Machine-learning estimates, not calculations

* R-3m RbLuSe2(0001) on Cmc21 Cs2Se3(110): surrogate r2SCAN+rVV10 work of separation 0.42 J/m^2
* orthorhombic BaAu2P4 (001) grown on tetragonal AgGaS2 (110): surrogate r2SCAN+rVV10 work of separation 0.89 J/m^2
* hexagonal Ti2InN (10-10) grown on C49 ZrSi2 (001): surrogate r2SCAN+rVV10 work of separation 1.71 J/m^2
* Co2Si-type Ni2Ge (101) grown on rhombohedral InGaZnO4 (11-20): surrogate r2SCAN+rVV10 (remark: this method failed a lab check: work of separation) work of separation 1.53 J/m^2